Properties predicted by machine learning for materials that may not exist (not calculations):

* glassy Al0.92Ti0.08OxNy (N/(N+O) = 0.23): ML-HSE06 (remark: a learned potential made the glass) predicted E_gap (incl. tail states) 3.56 eV
* amorphous Al40Sr30Si30 oxide: ML-HSE06 (remark: a learned potential made the glass) predicted E_gap (incl. tail states) 5.26 eV
* amorphous Ge22Si24Se44Te10: ML-HSE06 (remark: a learned potential made the glass) predicted band gap excluding tail states 2.05 eV
* glassy As66Ge34: ML-r2SCAN+D3 (remark: a learned potential made the glass) predicted band gap excluding tail states 1.31 eV
* glassy Sb59Se41: ML-r2SCAN+D3 (remark: a learned potential made the glass) predicted band gap excluding tail states 1.09 eV
* glassy Ge13S68Sb12Te7: ML-HSE06 (remark: a learned potential made the glass) predicted band gap excluding tail states 2.35 eV
* glassy Ta2O5-SrO-TiO2 (33.3 mol% TiO2 and 23.5 mol% Ta2O5, balance SrO): ML-HSE06 (remark: a learned potential made the glass) predicted E_gap (incl. tail states) 4.58 eV
* glassy Ga11Se74Si15: ML-r2SCAN+D3 (remark: a learned potential made the glass) predicted band gap excluding tail states 1.65 eV
* glassy Ge5S3Se89Si3: ML-HSE06 (remark: a learned potential made the glass) predicted band gap excluding tail states 2.32 eV
* glassy Ge26Sb21Se53: ML-HSE06 (remark: a learned potential made the glass) predicted band gap excluding tail states 1.87 eV
* glassy SiO2-Ta2O5 (30.7 mol% Ta2O5, balance SiO2): ML-r2SCAN (remark: a learned potential made the glass) predicted E_gap (incl. tail states) 4.01 eV
* glassy Ge42Si13Te45: ML-HSE06 (remark: a learned potential made the glass) predicted band gap excluding tail states 1.35 eV
* glassy Al2O3-SiO2-Ta2O5-Y2O3 (39.1 mol% Al2O3, 11.7 mol% Ta2O5 and 5.5 mol% Y2O3, balance SiO2): ML-r2SCAN (remark: a learned potential made the glass) predicted E_gap (incl. tail states) 4.03 eV
* glassy Al2O3-GeO2-Ta2O5 (38.7 mol% GeO2 and 8.9 mol% Ta2O5, balance Al2O3): ML-r2SCAN (remark: a learned potential made the glass) predicted E_gap (incl. tail states) 3.93 eV
* amorphous La61Si39 oxide: ML-HSE06 (remark: a learned potential made the glass) predicted E_gap (incl. tail states) 5.52 eV
* amorphous Si77Ta16Ti7 oxynitride with 9% N: ML-HSE06 (remark: a learned potential made the glass) predicted E_gap (incl. tail states) 3.84 eV